Estimates for ideal, clean interfaces

Pm-3m KMgF3(100) on F-43m AlP(110)
functional: surrogate r2SCAN+rVV10
work of separation W_sep: 0.69 J/m²

Cmcm YSi(111) on F-43m CuI(110)
functional: surrogate r2SCAN+rVV10
remark: this method failed a lab check: work of separation
work of separation W_sep: 1.05 J/m²

P-421c Pd4S(100) on Pm-3m ZrRh3(110)
functional: surrogate r2SCAN+rVV10
work of separation W_sep: 3.98 J/m²

Pd2Ge(10-10) (P-62m)/VRh3(100) (Pm-3m) junction
functional: surrogate r2SCAN+rVV10
work of separation W_sep: 4.22 J/m²

TmTl(111) (Pm-3m)/W(100) (Im-3m) junction
functional: surrogate r2SCAN+rVV10
work of separation W_sep: 3.24 J/m²

Ti2N(110) (P42/mnm)/Al(111) (Fm-3m) junction
functional: surrogate r2SCAN+rVV10
work of separation W_sep: 3.29 J/m²

K2Se3(110) (Cmc21)/MgGeO3(11-1) (C2/c) junction
functional: surrogate r2SCAN+rVV10
work of separation W_sep: 0.68 J/m²

TaP(001) (I41md)/MgCu2(100) (Fd-3m) junction
functional: surrogate r2SCAN+rVV10
work of separation W_sep: 3.67 J/m²

HfIr3(110) (Pm-3m)/PtSi(100) (Pnma) junction
functional: surrogate r2SCAN+rVV10
work of separation W_sep: 4.75 J/m²

In(110) (I4/mmm)/SrSn(111) (Cmcm) junction
functional: surrogate r2SCAN+rVV10
work of separation W_sep: 1.03 J/m²

V3Si(110) (Pm-3n)/Ti2Se(100) (Pnnm) junction
functional: surrogate r2SCAN+rVV10
work of separation W_sep: 3.98 J/m²

CaBr2(110) (Pnnm)/BeO(11-20) (P63mc) junction
functional: surrogate r2SCAN+rVV10
work of separation W_sep: 0.29 J/m²

TaSb2(10-1) (C2/m)/Os(0001) (P63/mmc) junction
functional: surrogate r2SCAN+rVV10
work of separation W_sep: 2.5 J/m²

LaRu2(110) (Fd-3m)/AlGaAs2(100) (P-4m2) [zincblende (110)] junction
functional: surrogate r2SCAN+rVV10
remark: this method failed a lab check: work of separation
work of separation W_sep: 2.43 J/m²

ErSb(100) (Fm-3m)/Ru2B3(10-10) (P63/mmc) junction
functional: surrogate r2SCAN+rVV10
work of separation W_sep: 2.32 J/m²

Ca(001) on N-ended Ta2N(0001) (ε-Fe2N structure)
functional: surrogate r2SCAN+rVV10
remark: this method has passed no lab check, and failed one on pairs that react
work of separation W_sep: 2.48 J/m²

P63/mmc Pt2B(10-10) on P-3m1 HfTe2(0001)
functional: surrogate r2SCAN+rVV10
work of separation W_sep: 0.86 J/m²

Pt(111) in contact with C(001) (diamond structure)
functional: surrogate r2SCAN+rVV10
remark: this method failed its lab check
work of separation W_sep: 4.13 J/m²

PtSi(101) (Pnma)/HfH2(101) (I4/mmm) junction
functional: surrogate r2SCAN+rVV10
work of separation W_sep: 2.68 J/m²

W2C(101) (Pbcn)/HfRu(110) (Pm-3m) junction
functional: surrogate r2SCAN+rVV10
work of separation W_sep: 4.34 J/m²

YI3(0001) (R-3)/BaO(100) (Fm-3m) junction
functional: surrogate r2SCAN+rVV10
work of separation W_sep: 0.21 J/m²

Pd7Se2(001) (P21/c)/Cd(10-10) (P63/mmc) junction
functional: surrogate r2SCAN+rVV10
work of separation W_sep: 2.22 J/m²

BaB2Se6(001) (Cmce)/PbTiO3(110) (Pm-3m) junction
functional: surrogate r2SCAN+rVV10
work of separation W_sep: 0.5 J/m²

NiAs(10-11) (P63/mmc)/TaN(10-10) (P-62m) junction
functional: surrogate r2SCAN+rVV10
work of separation W_sep: 3.43 J/m²